| crystal | space group | functional | E_coh [eV per atom] |
|---|---|---|---|
| cubic NbRu4Pt3 | Im-3m | ML-r2SCAN | 6.27 |